Surrogate-model predictions

## Ca2SiO4(100)/YOF(01-12) interface
surrogate r2SCAN+rVV10 results
work of separation: 0.81 J/m²

## Na2S(111)/SrP(10-10) interface
surrogate r2SCAN+rVV10 results
work of separation: 0.6 J/m²